Please note that all values here are machine-learned estimates of the indicated method's results, not actual calculations or measurements. Some random noise has been added.

Density functional theory with ML-estimated r2SCAN puts the best-site segregation energy (interface minus semiconductor interior) for the Lu/Si(110) interface with a single Al interstitial (remark: an idealized interface) at about -3.2 eV.
Checked the ML-estimated r2SCAN segregation energy per atom (most stable interface position minus a position inside the semiconductor) for the In_Si substitutional defect sitting between the ScB2 (relaxed from COD 1510831) film and the Si(001) surface (remark: an idealized interface) and got about -1.4 eV.
ML-estimated r2SCAN predicts the segregation energy for Zn occupying one Si site at the boundary between Si(001) and a film of amorphous Zr0.9Al0.1O1.95 (remark: an idealized interface; a learned potential made the glass) to be 0.0 eV.
For As substituting for Si where TaN meets SiGe(110) (remark: an idealized interface), the interfacial segregation energy (energy at the preferred interface site, taking the semiconductor interior as zero) expected from ML-estimated r2SCAN is about -1.8 eV.
Method: ML-estimated r2SCAN; property: bulk-to-interface segregation energy; structure: the Fe interstitial at the junction of CoSi and SiGe(110) (remark: an idealized interface); value: about -3.2 eV.
Within ML-estimated r2SCAN, the interfacial segregation energy for the Na interstitial at the plane of contact between La and Ge(111) (remark: an idealized interface) comes to about -1.45 eV.
Going by ML-estimated r2SCAN, the segregation energy (best interface site versus semiconductor bulk, negative values favour pile-up) for the Tl (hcp)/Ge(110) interface with interstitial Sc (remark: an idealized interface) should be about -2.1 eV.
We report the ML-estimated r2SCAN solute segregation energy (energy with the dopant at its preferred interface site less that with it in the semiconductor) for Ta at an interstitial site located at the Ge(110)/VSi2 boundary (remark: an idealized interface) as -3.53 eV.
The short answer is that the ML-estimated r2SCAN segregation energy per dopant atom for the Au_i defect at the interface of Mo3Ge (A15) on Ge(001) (remark: an idealized interface) is -2.67 eV.
Modelling an interstitial Zn atom in the interfacial region of amorphous Ti0.8Zr0.2O2/Ge(001) (remark: an idealized interface; a learned potential made the glass) with ML-estimated r2SCAN, one finds that the segregation energy (dopant energy at the best interface site minus that inside the semiconductor) is about -2.2 eV.
Using ML-estimated r2SCAN, we find that the dopant segregation energy (best interface site relative to the semiconductor interior, negative if the interface is preferred) for an interstitial vanadium atom at the interface that Si(001) forms with TiPdGe (relaxed from COD 8102974) (remark: an idealized interface) is about -2.38 eV.
For the bulk-to-interface segregation energy for an extra Au atom between lattice sites placed at the ScGe-on-Si(110) interface (remark: an idealized interface), the ML-estimated r2SCAN value is about -3.3 eV.
According to ML-estimated r2SCAN, the segregation energy per dopant atom for the Mg_Si substitutional defect at an interface site in the BaGe6/Si(110) stack (remark: an idealized interface) equals -2.5 eV.
In the case of a substitutional C atom at the plane of contact between RhGe (MnP type) and Ge(001) (remark: an idealized interface), the segregation energy per dopant atom from ML-estimated r2SCAN is 0.09 eV.
Applied to RhSi (FeSi type) on SiGe(110) with C at a site normally held by Si at the interface (remark: an idealized interface), ML-estimated r2SCAN gives the segregation energy (final minus initial energy as the dopant leaves the semiconductor interior for the best interface site) as -1.0 eV.
The entry for one Ni atom in an interstitial position at the plane of contact between Mg and Si(111) (remark: an idealized interface) records the ML-estimated r2SCAN dopant segregation energy as -1.0 eV.
In the case of Nb3Rh on Si(110) with Al substituting for Si at the interface (remark: an idealized interface), the dopant segregation energy from ML-estimated r2SCAN is about -0.8 eV.
